Estimated by a model fitted to DFT

- monoclinic HfO2, W substituting for Hf next to one C atom in place of a host O atom: ML-predicted HSE06 association energy for C_O(-1) + W_Hf(+1) → C_O–W_Hf(0) 2.81 eV